ML estimates for known or invented materials

When amorphous Ge23As17Te52Se8 (at.%) is calculated with ML-r2SCAN with HSE06's shift (remark: a learned potential made the glass; this method failed a lab check), the predicted Tauc gap energy E_T is 0.7 eV.
When Ni4P2O9 [#60] is calculated with ML-r2SCAN meta-GGA, the shear modulus is 70 GPa.
We ran ML-HSE06 hybrid DFT on the (11-1) surface of NdBrF2 [P21/m] (from the bulk band edges) (remark: 4f levels left out) and found that its ionization potential is 7.9 eV.
We ran ML-r2SCAN+rVV10 with HSE06 band edges on a cubic Xe(100)/tetragonal Sr3Ti2O7(001) junction, fit 2 and found that its barrier height for holes going from Xe to Sr3Ti2O7 is -3.4 eV.
When ScGaN2O4F8 [#14] is calculated with ML-r2SCAN+rVV10, the hole mass is 31 m₀.
We ran ML-r2SCAN+rVV10 on the (001) Be4AsP3 surface [#4] and found that its ionization potential is 5.0 eV.
When amorphous Al2O3–Na2O (72 mol% Al2O3, 28 mol% Na2O) is calculated with ML-r2SCAN+rVV10 (remark: a learned potential made the glass), the energy of formation from the elements is -3.0 eV/atom.
When Si15Sn3Ge [#2] is calculated with ML-r2SCAN+rVV10, the shear modulus is 52 GPa.
When Mg2CaBr6·12H2O [R-3] is calculated with ML-r2SCAN+rVV10, the effective mass of electrons is 0.4 m₀.
We ran ML-r2SCAN+rVV10 with HSE06 band edges on S on Se's site in CsAs2Se3 [Pnma] (in the growth that favours it most) (remark: further charges may be stable) and found that its formation energy ΔE_f with the Fermi level at the center of the bandgap is 0.0 eV.
When pyridine iodine monochloride [#2] is calculated with ML-r2SCAN+rVV10, the effective mass of electrons is 4 m₀.
We ran ML-r2SCAN+rVV10 on Ru(0001) on HfSiO4(100) (zircon structure) (remark: this method failed a lab check) and found that its separation work is 1.2 J/m^2.